Approximate values from a learned model for real and hypothetical materials (not first-principles results)

Q: What does ML-HSE06 + spin-orbit coupling give for the Ge/GaP<sub>0.125</sub>As<sub>0.875</sub> heterojunction grown on GaAs(001) (remark: this method failed a lab check)?
A: The band offset VBM(first layer) − VBM(second layer) is 0.61 eV.

Task: estimate the ML model of the study of adsorption in HSE06 (starting from r2SCAN's structures) result for a (001) slab of K<sub>2</sub>Sb<sub>4</sub>O<sub>11</sub> (Pmma, No. 51).
Answer: ΔE<sub>ads</sub>(H<sub>2</sub>O) at the HSE06 level -1.12 eV